1. monoclinic Al3MgSiP5 (P2_1), Sc incorporated on the Mg sublattice, in the growth that favours it most: ML-r²SCAN with HSE06 band edges (remark: further charges may be stable) defect formation energy with EF halfway between the VBM and CBM 1.06 eV
2. orthorhombic InGaTe3 (Cmc2_1), antisite In on the Te sublattice, in the growth that favours it most: ML-r²SCAN+rVV10 with HSE06 band edges (remark: further charges may be stable) defect formation energy with EF halfway between the VBM and CBM 1.71 eV
3. monoclinic Co5RbS8 (C2/m), missing S atom, in the growth that favours it most: ML-r²SCAN with HSE06 band edges (remark: further charges may be stable) defect formation energy with EF halfway between the VBM and CBM 1.45 eV
4. triclinic Ge3Si13 (P1), B incorporated on the Ge sublattice, in the growth that favours it most: ML-r²SCAN with HSE06 band edges (remark: further charges may be stable) defect formation energy with EF halfway between the VBM and CBM 0.67 eV
5. monoclinic AuAgSe4 (P2/c), K interstitial defect: an ML model of the study of a defect (r²SCAN+rVV10, against HSE06's band edges) (remark: further charges may be stable) ΔHf of the defect at EF = E_VBM + Eg/2 in its most favorable growth limit 1.85 eV
6. CsRbSn2P2 (P3m1), Se on P's site, in the growth that favours it most: ML-r²SCAN with HSE06 band edges (remark: further charges may be stable) defect formation energy with EF halfway between the VBM and CBM 1.30 eV
7. KBe4AlAsP3 (Imm2), Al on As's site, in the growth that favours it most: ML-r²SCAN+rVV10 with HSE06 band edges (remark: further charges may be stable) defect formation energy with EF halfway between the VBM and CBM 2.58 eV
8. triclinic In4Bi3S10 (P-1), native S interstitial, in the growth that favours it most: ML-r²SCAN with HSE06 band edges (remark: further charges may be stable) defect formation energy with EF halfway between the VBM and CBM 0.75 eV